Crystal  Symmetry  Case  Functional  Ionization potential [eV]
Ba2Ca3Si2N6  P-1  (001) facet  ML-DFT (r2SCAN)  1.75
lithium indium diselenide  R-3m  (10-14) facet  ML-DFT (r2SCAN)  5.59
Ba5Ge2N6  C2/c  (11-2) facet  ML-DFT (r2SCAN)  2.04
GaTa3O9  P21/m  (101) facet  ML-DFT (r2SCAN)  7.57